Mo4N3 (#139) was studied in ML-r2SCAN meta-GGA, where its shear elastic modulus equals 166 GPa.
Sn_S in SrS (strontium monosulfide) (#60) (growth conditions giving the lowest defect formation energy) was studied in ML-r2SCAN+rVV10 with HSE06 band edges (remark: further charges may be stable), where its ΔH_f (E_F = E_VBM + E_g/2) equals 2.29 eV.
Within ML-r2SCAN meta-GGA, VSn2 in contact with Cd2SeTe(001) is found to have an interface energy E_int of 0.54 J/m^2.
a solid solution of potassium in nickel at a temperature of 900 K was studied in ML-r2SCAN meta-GGA, where its free energy of solute segregation to grain boundaries equals -1.96 eV.
Interstitial Al (Al_i) diffusion in Al5Zn2In3As10 (#179) (ion charge: 3, path: the easiest) was studied in ML-r2SCAN on a learned potential's paths, where its diffusion barrier equals 0.94 eV.
Within ML-r2SCAN meta-GGA, YPt3 on AlGaSb2(001) is found to have an interface energy E_int of -0.07 J/m^2.
HgAs2 (P-3m1) was studied in ML-r2SCAN+rVV10, where its bulk modulus B equals 25.4 GPa.
Mg_K in K2MgSiS4 (#5) was studied in ML-r2SCAN with HSE06 band edges (remark: further charges may be stable), where its (0/1-) defect level above the top of the valence band equals 3.62 eV.
Sr8P5At (#82) was studied in ML-r2SCAN+rVV10, where its effective mass of electrons equals 0.67 m₀.
Within ML-r2SCAN+rVV10, Ni2GeTe5 (#166) is found to have a bulk modulus B of 49.4 GPa.
B/Pt site exchange in B4Pd5Pt5 (#47) (charge: 0) was studied in ML-r2SCAN meta-GGA, where its close anti-site pair energy equals 2.92 eV.
CrPt4Cu3 (#139) was studied in ML-r2SCAN meta-GGA, where its estimated E_g equals 0.00 eV.
Within ML-r2SCAN+rVV10, Rb2NbCl6 (213) (#139) is found to have a VBM depth below vacuum of 4.87 eV.
Within ML-HSE06 + spin-orbit coupling, ZnTe/Al0.875Ga0.125As0.0625Sb0.9375 on GaAs(001) (remark: this method failed a lab check) is found to have a CBM of the second layer relative to the first layer of -0.51 eV.
Within ML-r2SCAN meta-GGA, Sc3RuGa3Si2 (#189) is found to have a Drude plasma energy ħΩ_p of 2.36 eV.
Within ML-r2SCAN+U, YLuCo2B4O12 (#19) (T = 300 K) is found to have an isotope-pure lattice thermal conductivity (LTC) of 6.5 W m-1 K-1.